LiAgGa₂S₄ (space group I4̄, tetragonal) was studied in ML-r2SCAN meta-GGA, where its predicted slope of the minimum direct gap vs. ln(V/V_0) equals -3.7 eV. Within ML-r2SCAN meta-GGA, SrMg₂V₂O₈ (space group R3̄, rhombohedral) is found to have a predicted slope of the minimum direct gap vs. ln(V/V_0) of -0.7 eV. PtSiS (space group Pbca, orthorhombic) was studied in ML-r2SCAN meta-GGA, where its predicted slope of the minimum direct gap vs. ln(V/V_0) equals -2.7 eV. LiInGeO₄ (space group I4̄, tetragonal) was studied in ML-r2SCAN meta-GGA, where its predicted slope of the minimum direct gap vs. ln(V/V_0) equals -1.5 eV. Ni₃MgO₄ (space group Pmm2, orthorhombic) was studied in ML-r2SCAN meta-GGA, where its predicted slope of the minimum direct gap vs. ln(V/V_0) equals -0.3 eV. Ba2TbSbO6 (space group Fm-3m) was studied in ML-r2SCAN meta-GGA (remark: 4f levels left out), where its predicted slope of the minimum direct gap vs. ln(V/V_0) equals -11.3 eV. Rb₃TlAu₆Se₅ (space group P6̄2c, hexagonal) was studied in ML-r2SCAN+rVV10, where its predicted slope of the minimum direct gap vs. ln(V/V_0) equals 2.0 eV. PdHf₂O₆ (space group P4₂/mnm, tetragonal) was studied in ML-r2SCAN meta-GGA, where its predicted slope of the minimum direct gap vs. ln(V/V_0) equals -4.0 eV. Li₃Ga₂Si₃Se₁₁ (space group P1̄, triclinic) was studied in ML-r2SCAN meta-GGA, where its predicted slope of the minimum direct gap vs. ln(V/V_0) equals 0.7 eV. C₆H₁₀N₃O₁₁P₂La (space group C2/c, monoclinic) was studied in ML-r2SCAN+rVV10, where its predicted slope of the minimum direct gap vs. ln(V/V_0) equals 0.8 eV. Within ML-r2SCAN meta-GGA, K₃Li₃Sb₂S₆ (space group I4/m, tetragonal) is found to have a predicted slope of the minimum direct gap vs. ln(V/V_0) of 1.2 eV. K₂Zn₃S₄ (space group Ibam, orthorhombic) was studied in ML-r2SCAN meta-GGA, where its predicted slope of the minimum direct gap vs. ln(V/V_0) equals -3.4 eV. Within ML-r2SCAN meta-GGA, BaZnHf₂N₄ (space group Cmcm, orthorhombic) is found to have a predicted slope of the minimum direct gap vs. ln(V/V_0) of 2.2 eV. Within ML-r2SCAN+rVV10, ordered SrTe₀.₈Se₀.₂ (space group Immm, orthorhombic) is found to have a predicted slope of the minimum direct gap vs. ln(V/V_0) of 2.2 eV. Within ML-r2SCAN+U, Y₃FeO₆ (space group R3̄, rhombohedral) is found to have a predicted slope of the minimum direct gap vs. ln(V/V_0) of 0.1 eV. Ho(SeO₃)Cl (space group Pnma, orthorhombic) was studied in ML-r2SCAN meta-GGA (remark: 4f levels left out), where its predicted slope of the minimum direct gap vs. ln(V/V_0) equals 1.7 eV.